Approximate values from a learned model for known or invented materials (not first-principles results).

With ML-r2SCAN, we obtain for a dilute Zn solute in Mo (space group Im-3m) a ΔH_sol (elemental solute reference) of 0.5 eV.